# Output of a DFT surrogate for real and hypothetical materials

We ran ML-r²SCAN on tetragonal VTc<sub>2</sub>Ni (space group I4/mmm, No. 139) and found that its spin polarisation of current is -6 %.

When Sr on In's site in In3GaAs4 (space group P-43m) (in the growth that favours it most) is calculated with ML-r2SCAN with HSE06 band edges (remark: further charges may be stable), the formation energy with Fermi level at valence band top (charge 0) is 2.47 eV.

When orthorhombic Y<sub>5</sub>Si<sub>15</sub>Ni<sub>3</sub>Hg<sub>2</sub> (space group Amm2, No. 38) is calculated with ML-r²SCAN, the interband ε2 (1 eV) is 32.1.

We ran ML-r²SCAN on Ca4ScPd5 (space group P4/mmm) and found that its permittivity at 633 nm (ε2) is 7.4.

When monoclinic Pb<sub>2</sub>SbAlO<sub>6</sub> (space group C2/m, No. 12) is calculated with ML-r2SCAN+U, the estimated least direct gap slope with log volume is -0.88 eV.

When rhombohedral Ca<sub>4</sub>NbZn<sub>3</sub> (space group R-3m, No. 166) is calculated with ML-r²SCAN, the highest plasma frequency is 3.07 eV.

When orthorhombic Ca<sub>2</sub>La<sub>9</sub>Ti<sub>7</sub>Nb<sub>7</sub>O<sub>47</sub> (space group Aea2, No. 41) is calculated with ML-r2SCAN+U, the Poisson ratio is 0.285.

When orthorhombic K<sub>2</sub>CdAu<sub>4</sub>Te<sub>4</sub> (space group Ibam, No. 72) is calculated with ML-r²SCAN, the strongest infrared line is 142 cm-1.